Estimated by a model fitted to DFT

Compound  Space group  System  Functional  Result
4H-silicon carbide  -  F interstitial paired with a N interstitial (F(i)–N(i))  ML-predicted HSE  binding energy of the complex (p-type limit, EF = Ev, positive if bound) 1.58 eV
ceria (cerium dioxide)  Fm-3m  N on the O site paired with Si on the Ce site (NO–SiCe)  surrogate HSE  binding energy of the complex (EF = Ev + Eg/2, positive if bound) 1.3 eV
cubic calcium fluoride  -  Al on the Ca site paired with a Be interstitial (Al(Ca)–Be(i))  ML-predicted HSE  binding energy of the complex (EF = Ev + Eg/2, positive if bound) -0.12 eV
HfZrO4  Pc  Cd on Hf's site next to In on Hf's site, an ordered alloy  estimated HSE  binding energy of the complex (Fermi level at the host's own trapped hole's level, positive if bound) 0.45 eV
zinc-blende GaAs  F-43m  Mo on Ga's site next to Se on As's site  ML-HSE  binding energy of the complex (Mo(Ga)^• + Se(As)^• ⇌ (Mo(Ga)–Se(As))^••, positive if bound) -0.14 eV
zinc blende ZnS  F-43m  Al on the Zn site paired with C on the S site (AlZn–CS)  ML-estimated HSE  binding energy of the complex (Al(Zn)^• + C(S)′ ⇌ (Al(Zn)–C(S))^×, positive if bound) 0.92 eV
zinc blende boron nitride  -  Mn on the B site paired with Sc on the B site (MnB–ScB)  ML-estimated HSE  binding energy of the complex (neutral defects, positive if bound) 0.37 eV
cubic gallium(III) phosphide  -  Ta on the Ga site paired with Zr on the Ga site (TaGa–ZrGa)  ML-predicted HSE  binding energy of the complex (neutral defects, positive if bound) 0.44 eV
monoclinic gallium(III) oxide  -  Re on the Ga site paired with a Be interstitial (Re(Ga)–Be(i))  surrogate HSE  binding energy of the complex (neutral defects, positive if bound) 0.64 eV
2H-tungsten diselenide  -  Na interstitial paired with a Na interstitial (Na(i)–Na(i))  estimated HSE  binding energy of the complex (p-type limit, EF = Ev, positive if bound) -0.39 eV
zinc blende Si0.5Ge0.5  -  Al on the Ge site paired with As on the Si site (AlGe–AsSi), ordered alloy  surrogate HSE  binding energy of the complex (neutral defects, positive if bound) 1.77 eV
silicon-I  -  Cl on a lattice site paired with Ga on a lattice site (ClSi–GaSi)  estimated HSE  binding energy of the complex (Cl(Si)^• + Ga(Si)′ ⇌ (Cl(Si)–Ga(Si))^×, positive if bound) 1.38 eV
IGZO  P2/m  Na on the In site paired with Sn on the Ga site (NaIn–SnGa), ordered alloy  surrogate HSE  binding energy of the complex (n-type limit, EF = Ec, positive if bound) 0.69 eV
cubic Y2O3  Ia-3  S on O's site next to interstitial Co  estimated HSE  binding energy of the complex (S(O)^• + Co(i)^•• ⇌ (S(O)–Co(i))^•••, positive if bound) 0.12 eV
rutile germania  P42/mnm  Ga on the Ge site paired with a Cl interstitial (Ga(Ge)–Cl(i))  ML-predicted HSE  binding energy of the complex (neutral defects, positive if bound) 4.28 eV
wurtzite gallium(III) nitride  P63mc  Mn on the Ga site paired with Re on the Ga site (MnGa–ReGa)  estimated HSE  binding energy of the complex (Mn(Ga)^× + Re(Ga)^•• ⇌ (Mn(Ga)–Re(Ga))^••, positive if bound) 0.72 eV